All results below come from a machine-learned surrogate that estimates what the named method would give; none is a calculation or measurement. Some random noise has been added.

Applied to a vacancy on the Si sublattice next to Cu incorporated on the Si sublattice in hafnon (HfSiO$_{4}$), ML-HSE06 gives the complex binding energy for neutral defects (energy cost of separating the pair) as about 1.4 eV.
For the (Ta_In + Cl_O) complex in bixbyite In2O3, we find the ML-HSE06 association energy for neutral defects (positive = bound) to be -1.2 eV.
With the ML-HSE06 functional, the binding energy of the complex (neutral pair from neutral constituents, energy cost of separating the pair) for the complex formed by a substitutional F impurity at the Te site and Pt in an interstitial position (F_Te–Pt_i) in zinc blende CdTe works out to 1.0 eV.
The binding energy (positive means attraction) for neutral defects obtained with ML-HSE06 for a substitutional Mo impurity at the Ga site neighboring a substitutional Zr impurity at the Ga site in GaP is 0.8 eV.
Method: ML-HSE06; property: binding energy (positive if they attract) (between neutral defects); structure: the V_Si–P_Si complex in hafnon (hafnium silicate); value: 3.97 eV.
